tetragonal K<sub>2</sub>CaYbGa<sub>2</sub> [P-4m2] by ML-r2SCAN+rVV10 -> formation energy from the elements -0.24 eV per atom